Calculated results with some random noise added

1. monoclinic HfO₂, Si_Hf–Cuᵢ complex: approximate HSE association energy (energy released on pairing) for Si_Hf′ + Cuᵢ• -> (Si_Hf-Cuᵢ)× 2.25 eV